Surrogate-model predictions for known or invented materials

Compound; Space group; System; Theory; Remark; Ionisation energy [eV]
CaGeSi₂O₆ (1 1 0) surface; C2/c; from the bulk band edges; ML-r2SCAN+U; -; 6.60
MgCl2; Fm-3m; (331) surface, from the bulk band edges; ML-hybrid DFT (HSE06); -; 8.80
strontium zirconium oxide SrZrO₃; P2₁/m; (0 0 1) slab, from the bulk band edges; ML-DFT (r2SCAN); -; 5.89
ordered Hg₀.₅Cd₀.₅Se (0 1 0) surface; Pna2₁; from the bulk band edges; ML-hybrid DFT (HSE06); -; 6.01
Y2Sc4Ti6O21; Pmmm; (112) surface, from the bulk band edges; ML-hybrid DFT (HSE06); -; 7.47
Zn₄B₆O₁₂Te (1 1 0) surface; I4̄3m; from the bulk band edges; ML-hybrid DFT (HSE06); -; 8.19
6H-perovskite Ba₃YRu₂O₉ (112̄0) surface; -; from the bulk band edges; ML-hybrid DFT (HSE06); -; 5.08
K2LaCeTe4; P2/m; (001) surface, from the bulk band edges; ML-r2SCAN+rVV10; -; 2.20
nickel manganese oxide Ni₈MnO₉; P3̄1m; (101̄1) slab, from the bulk band edges; ML-r2SCAN+U; -; 4.48
In2AlCrO6; R3; (01-15) surface, from the bulk band edges; ML-DFT (r2SCAN); -; 6.47
cobalt manganese oxide CoMnO₂; I4̄2d; (1 1 2) slab, from the bulk band edges; ML-r2SCAN+U; -; 4.76
CaAl₉ZrO₁₅(ScO₃); P6₃/m; (112̄0) slab, from the bulk band edges; ML-DFT (r2SCAN); -; 6.65
strontium platinum oxide Sr₂Pt₃O₈; R3̄m; (0001) slab, from the bulk band edges; ML-DFT (r2SCAN); -; 2.26
sodium neodymium silver oxide Na₇Nd₈AgO₁₆; Fm3̄m; (1 1 0) slab, from the bulk band edges; ML-DFT (r2SCAN); 4f levels left out; 3.77
Rb2AgSb; F-43m; (110) surface, from the bulk band edges; ML-hybrid DFT (HSE06); -; 2.99
SnFeGe2O6; C2/c; (010) surface, from the bulk band edges; ML-r2SCAN+U; -; 5.30
potassium lithium telluride KLiTe; P4/nmm; (1 0 0) slab, from the bulk band edges; ML-hybrid DFT (HSE06); -; 4.54
K₅P₃O₁₀ (0 0 1) surface; I4/m; from the bulk band edges; ML-DFT (r2SCAN); -; 5.07
Ba2MgSi6O6N6; R-3; (0001) surface, from the bulk band edges; ML-hybrid DFT (HSE06); -; 4.41
barium silver titanium sulfide BaAg₂TiS₄; I222; (0 0 1) slab, from the bulk band edges; ML-hybrid DFT (HSE06); -; 5.19
In2ZnSiSeS3; P-1; (011) surface, from the bulk band edges; ML-hybrid DFT (HSE06); -; 5.27
FrInP2S7; C2; (11-1) surface, from the bulk band edges; ML-hybrid DFT (HSE06); -; 6.34
BaSrNb2O7; Immm; (011) surface, from the bulk band edges; ML-hybrid DFT (HSE06); -; 6.94
barium manganese oxide Ba₃Mn₂O₇; I4/mmm; (0 0 1) slab, from the bulk band edges; ML-hybrid DFT (HSE06); -; 3.79
calcium magnesium selenide CaMg₂Se₃; Cc; (0 1 0) slab, from the bulk band edges; ML-r2SCAN+rVV10; -; 5.94
potassium thallium plutonium oxide K₂TlPu₃O₁₂; R3̄m; (0001) slab, from the bulk band edges; ML-r2SCAN+U; -; 5.29
calcium tungsten oxide CaWO₄; I4₁/amd; (0 0 1) slab, from the bulk band edges; ML-hybrid DFT (HSE06); -; 9.01
chalcopyrite MgGeSb₂ (0 0 1) surface; -; from the bulk band edges; ML-hybrid DFT (HSE06); -; 4.95
cerium sulfide CeS₂; Fm3̄m; (1 1 0) slab, from the bulk band edges; ML-DFT (r2SCAN); -; 5.54
hafnium nitride Hf₃N₄; I4̄3d; (1 1 0) slab, from the bulk band edges; ML-hybrid DFT (HSE06); -; 3.56
Ba2Si3S8; P21; (102) surface, from the bulk band edges; ML-DFT (r2SCAN); -; 5.82
thallium indium selenide TlIn₃Se₄; I422; (3 3 2) slab, from the bulk band edges; ML-r2SCAN+rVV10; -; 4.96